| Formula | Space group | Case | Functional | Remark | Result |
|---|---|---|---|---|---|
| amorphous B66Ti34 oxide | - | - | ML-r²SCAN+rVV10 | a learned potential made the glass | density 2.64 g/cm³ |
| monoclinic Ge7CSCl16 | Cm | - | ML-r2SCAN | - | bulk modulus 8.0 GPa |
| Sr(111) on ZnO(10−10) (wurtzite structure) | - | - | ML-r²SCAN+rVV10 | this method failed a lab check | work of separation 1.71 J/m² |
| trigonal SrZrGeF2 | P3m1 | - | ML-r2SCAN | - | static permittivity 31.4 |
| hexagonal CoTiW2S6 | P6_3 | - | ML-r²SCAN+rVV10 | - | predicted band gap 0.00 eV |
| osmium(0001)/ML antimony telluride | - | - | ML-r²SCAN+rVV10 with HSE06 band edges | this method failed a lab check | electron barrier -0.22 eV |
| silver(001)–copper aluminum oxide (01−12) interface | - | - | ML-r²SCAN+rVV10 | this method failed a lab check | work of separation 0.91 J/m² |
| palladium(001)–lithium chloride (110) interface | - | - | ML-r²SCAN+rVV10 | this method failed a lab check | work of separation 0.78 J/m² |
| NiSi(GaO3)2 | R-3 | (10-14) surface | ML-r²SCAN+U | - | ionization potential 6.97 eV |
| monoclinic Ca2AlGe | P2_1/m | (0 0 1)-oriented surface | ML-r2SCAN | - | surface energy 0.58 J/m² |
| orthorhombic Sr4RhTaO8 | Cmmm | (0 2 1)-oriented surface, from the bulk band edges | ML-r2SCAN | - | ionization potential 3.44 eV |
| PdSi on BeTe(110) | - | - | ML-r2SCAN | - | interface energy 0.98 J/m² |